Surrogate-model predictions

{"compound": "YSb (100) deposited on Ti₈C₅ (011̄2)", "method": "estimated r2SCAN+rVV10", "work of separation per unit area [J m-2]": 2.03}
{"compound": "Tm (0001) deposited on Ta₂N (112̄1̄)", "method": "estimated r2SCAN+rVV10", "work of separation per unit area [J m-2]": 3.52}